Surrogate-model predictions

{"compound": "α-Al2O3", "system": "Br_O-La_Al complex", "method": "estimated HSE06", "energy released by the reaction Br_O(+1) + La_Al(0) → Br_O–La_Al(+1) [eV]": 0.63}
{"compound": "3C-SiC", "system": "interstitial Cu atom next to P occupying one Si site", "method": "surrogate HSE06", "energy gain upon P_Si(+1) + Cu_i(-1) → P_Si–Cu_i(0) [eV]": 0.73}
{"compound": "2H-AlN", "system": "complex of an arsenic atom occupying a nitrogen site and a tantalum atom occupying an aluminum site", "method": "ML-HSE06", "binding energy (positive if they attract) (As_N(0) + Ta_Al(+1) → As_N–Ta_Al(+1)) [eV]": 0.59}
{"compound": "silicon", "system": "nearest-neighbor pair of an extra, interstitial C atom and Be on the Si site", "method": "ML-predicted HSE06", "energy lowering upon pairing, Be_Si(-2) + C_i(+1) + h⁺ → Be_Si–C_i(0) [eV]": 2.46}
{"compound": "C", "space_group": "Fd-3m", "system": "Nb_C–V_C complex, q = -1, diamond-cubic", "method": "estimated HSE06", "migration barrier [eV]": 9.03}
{"compound": "monoclinic HfO2", "system": "complex of W substituting for Hf and interstitial Na", "method": "estimated HSE06", "neutral complex dissociation energy [eV]": 1.14}
{"compound": "m-ZrO2", "system": "Lu occupying one Zr site paired with Cl substituting for O at nearest-neighbour distance", "method": "estimated HSE06", "remark": "shallow levels aren't counted", "0/-1 level relative to the VBM [eV]": 4.94}
{"compound": "wurtzite GaN", "space_group": "P63mc", "system": "complex of arsenic substituting for nitrogen and an oxygen interstitial", "method": "ML-predicted HSE06", "binding energy for As_N(+1) + O_i(+1) → As_N–O_i(+2) [eV]": 1.07}
{"compound": "bixbyite In2O3", "space_group": "Ia-3", "system": "complex of a Sc atom occupying an In site and the In vacancy", "method": "ML-HSE06", "remark": "shallow levels aren't counted", "transition level above valence band (0/-3) [eV]": 2.13}
{"compound": "zinc-blende GaSb", "space_group": "F-43m", "system": "Nb at a site normally held by Ga as a nearest neighbour of Mo occupying one Ga site", "method": "surrogate HSE06", "reaction energy gain for Mo_Ga(-1) + Nb_Ga(0) → Mo_Ga–Nb_Ga(-1) [eV]": 0.1}
{"compound": "bulk 2H-WS2", "system": "nearest-neighbor pair of a chromium interstitial and a nitrogen atom occupying a sulfur site", "method": "ML-estimated HSE06", "binding energy (positive if they attract) (N_S(-1) + Cr_i(+2) → N_S–Cr_i(+1)) [eV]": 1.52}
{"compound": "alpha-quartz SiO2", "space_group": "P3221", "system": "Si vacancy with a single Be atom replacing Si as its nearest neighbour", "method": "ML-predicted HSE06", "binding energy (positive if they attract) (Be_Si(-2) + v_Si(-4) → Be_Si–v_Si(-6)) [eV]": -3.25}